Surrogate-model predictions

Fm-3m YSe(100) on P63/mmc Ti2AlN(0001)
functional: ML-r2SCAN+rVV10
separation work: 2.17 J/m²

CaMg2Sb2(0001) (P-3m1) deposited on RbHoSe2(10-11) (R-3m)
functional: ML-r2SCAN+rVV10
separation work: 0.46 J/m²

FePt(101) (P4/mmm) deposited on Pd3B(010) (Pnma)
functional: ML-r2SCAN+rVV10
separation work: 2.8 J/m²

Pnma Ni2Si(101) on Fm-3m Al(100)
functional: ML-r2SCAN+rVV10
separation work: 3.27 J/m²

TiSi2(010) (Cmcm) deposited on Cu2ZnGeSe4(103) (I-42m)
functional: ML-r2SCAN+rVV10
remark: this method failed a lab check: work of separation
separation work: 1.71 J/m²

Fm-3m ScSb(100) on I4/mmm CsAuCl3(112)
functional: ML-r2SCAN+rVV10
remark: this method failed a lab check: work of separation
separation work: 1.01 J/m²

ZrTe(10-11) (P-6m2) deposited on TaN(11-20) (P-6m2)
functional: ML-r2SCAN+rVV10
separation work: 3.75 J/m²

Rh(111)/VB(111) interface
functional: ML-r2SCAN+rVV10
remark: this method has passed no lab check, and failed one on pairs that react
ideal work of separation (W_sep): 5.15 J/m²

LiF(100) (Fm-3m) deposited on ZnAs2(100) (P2_1/c)
functional: ML-r2SCAN+rVV10
separation work: 0.22 J/m²

Pd2B(110) (Pnnm) deposited on NiMnSb(111) (F-43m)
functional: ML-r2SCAN+rVV10
separation work: 3.08 J/m²

PtSe2(0001) (P-3m1) deposited on MnF2(110) (P4_2/mnm)
functional: ML-r2SCAN+rVV10
remark: this method failed a lab check: work of separation
separation work: 0.31 J/m²

TiGe2(001) (Fddd) deposited on MgPd(110) (Pm-3m)
functional: ML-r2SCAN+rVV10
separation work: 2.43 J/m²

Ir(100) (Fm-3m) deposited on LaOBr(001) (P4/nmm)
functional: ML-r2SCAN+rVV10
remark: this method failed a lab check: work of separation
separation work: 0.49 J/m²

P4/nmm LaSF(101) on Pmna PdP2O6(210)
functional: ML-r2SCAN+rVV10
separation work: 2.1 J/m²

P42/mnm MgF2(101) on P-31m BaSb2O6(11-20)
functional: ML-r2SCAN+rVV10
separation work: 0.92 J/m²

P63/mmc AlTi4N3(0001) on P21212 Pd7Se4(010)
functional: ML-r2SCAN+rVV10
separation work: 4.18 J/m²